Estimated by a model fitted to DFT

1. Cmcm SrSn(010) on I4/mmm Gd2BiO2(103): ML-r2SCAN+rVV10 ideal work of separation (W_sep) 0.9 J m-2
2. rhombohedral Ba3As2O8(01-12) on cubic MnSe(100): ML-r2SCAN+rVV10 ideal work of separation (W_sep) 0.8 J m-2
3. pyrochlore Bi2Ir2O7(111) on tetragonal BaSe3(100): ML-r2SCAN+rVV10 (remark: this method failed a lab check: work of separation) ideal work of separation (W_sep) 1.1 J m-2
4. L12 CuAu3(100) on fluorite-type NiSi2(111): ML-r2SCAN+rVV10 ideal work of separation (W_sep) 2.6 J m-2
5. cubic LaZn(100) on tetragonal TiAl3(001): ML-r2SCAN+rVV10 ideal work of separation (W_sep) 3.1 J m-2
6. tetragonal NbPd3(001) on cubic RbCaF3(100): ML-r2SCAN+rVV10 (remark: this method failed a lab check: work of separation) ideal work of separation (W_sep) 1 J m-2
7. Fm-3m TaN(100) on F-43m GaAs(110): ML-r2SCAN+rVV10 (remark: this method failed a lab check: work of separation) ideal work of separation (W_sep) 1.2 J m-2
8. tetragonal AgLaOS(001) on hexagonal CuAlO2(10-10): ML-r2SCAN+rVV10 ideal work of separation (W_sep) 0.7 J m-2
9. hexagonal WN(0001) on marcasite-type CuSe2(010): ML-r2SCAN+rVV10 ideal work of separation (W_sep) 3 J m-2
10. monoclinic TaSb2(001) on fcc Ac(111): ML-r2SCAN+rVV10 ideal work of separation (W_sep) 2.2 J m-2
11. Fm-3m Au(111) on R3m BaTiO3(11-20): ML-r2SCAN+rVV10 (remark: this method failed a lab check: work of separation) ideal work of separation (W_sep) 0.7 J m-2
12. Pm-3m LaSn3(100) on F-43m ZnS(100): ML-r2SCAN+rVV10 (remark: this method failed a lab check: work of separation) ideal work of separation (W_sep) 1.2 J m-2